Surrogate-model predictions for real and hypothetical materials:

We ran ML-DFT (r2SCAN) on Ba2In3Ga4Sn in P-6 and found that its real part of the dielectric function at 633 nm is -4.

When C15 Fe2Sc is calculated with ML-DFT (r2SCAN), the real part of the dielectric function at 633 nm is -3.

When orthorhombic Y2Cu5AlB2 in #47 is calculated with ML-DFT (r2SCAN), the real part of the dielectric function at 633 nm is -4.

We ran ML-DFT (r2SCAN) on tetragonal Hf2BC2 in #139 and found that its real part of the dielectric function at 633 nm is 3.

We ran ML-DFT (r2SCAN) on orthorhombic Ca10In5Sn15Ir6W4 in #25 and found that its real part of the dielectric function at 633 nm is 4.

When ZrTc in Pm-3m is calculated with ML-DFT (r2SCAN), the real part of the dielectric function at 633 nm is 4.

When tetragonal Al5RhIr2 in #139 is calculated with ML-DFT (r2SCAN), the real part of the dielectric function at 633 nm is 4.

When cubic Sr3Ir4In4 in #217 is calculated with ML-DFT (r2SCAN), the real part of the dielectric function at 633 nm is -2.

We ran ML-DFT (r2SCAN) on MnCuAl2 in I4/mmm and found that its real part of the dielectric function at 633 nm is 1.

We ran ML-DFT (r2SCAN) on tetragonal ScGa2Zn5 in #139 and found that its real part of the dielectric function at 633 nm is -14.

We ran ML-DFT (r2SCAN) on orthorhombic VRhLa2 in #63 and found that its real part of the dielectric function at 633 nm is -1.

When orthorhombic LaMg4Ni in #51 is calculated with ML-DFT (r2SCAN), the real part of the dielectric function at 633 nm is -10.

We ran ML-DFT (r2SCAN) on tetragonal FeAgAs in #129 and found that its real part of the dielectric function at 633 nm is 4.

We ran ML-DFT (r2SCAN) on tetragonal NbMo7 in #123 and found that its real part of the dielectric function at 633 nm is -1.

We ran ML-DFT (r2SCAN) on trigonal Sr3Al2HfO9 in #164 and found that its real part of the dielectric function at 633 nm is 1.

We ran ML-DFT (r2SCAN) on tetragonal SbIrAl4 in #140 and found that its real part of the dielectric function at 633 nm is 12.

We ran ML-DFT (r2SCAN) on rhombohedral HoMg2Co9 in #166 and found that its real part of the dielectric function at 633 nm is -8.

When orthorhombic Mg2Ir5Si4 in #55 is calculated with ML-DFT (r2SCAN), the real part of the dielectric function at 633 nm is 5.

We ran ML-DFT (r2SCAN) on hexagonal SnFe2 in #194 and found that its real part of the dielectric function at 633 nm is -3.

When hexagonal CaGaNi6Pd in #194 is calculated with ML-DFT (r2SCAN), the real part of the dielectric function at 633 nm is -7.

When orthorhombic BaThCo2Si2Pd3 in #63 is calculated with ML-DFT (r2SCAN), the real part of the dielectric function at 633 nm is 0.

When LiZr4Se8 in R-3m is calculated with ML-r2SCAN+rVV10, the real part of the dielectric function at 633 nm is 10.

When monoclinic Y6SiPt2S3 in #12 is calculated with ML-DFT (r2SCAN), the real part of the dielectric function at 633 nm is 2.

We ran ML-DFT (r2SCAN) on tetragonal CaY2Cu3 in #123 and found that its real part of the dielectric function at 633 nm is -4.

When Ga3Fe18Co14Bi3Au6 in Cmmm is calculated with ML-DFT (r2SCAN), the real part of the dielectric function at 633 nm is -5.

We ran ML-DFT (r2SCAN) on Sc4Sn3Zn4 in C2/m and found that its real part of the dielectric function at 633 nm is 4.

We ran ML-DFT (r2SCAN) on cubic HfCoAgGa in #216 and found that its real part of the dielectric function at 633 nm is 2.

We ran ML-DFT (r2SCAN) on monoclinic La3RhGe3 in #12 and found that its real part of the dielectric function at 633 nm is 6.

When rhombohedral Rh6PdPt in #166 is calculated with ML-DFT (r2SCAN), the real part of the dielectric function at 633 nm is -34.

When NiCoRu4 in P2/m is calculated with ML-r2SCAN+rVV10, the real part of the dielectric function at 633 nm is -21.

We ran ML-DFT (r2SCAN) on orthorhombic VIrAlNi in #47 and found that its real part of the dielectric function at 633 nm is 1.

When tetragonal Zr3Cr2TcO9 in #119 is calculated with ML-DFT (r2SCAN), the real part of the dielectric function at 633 nm is 6.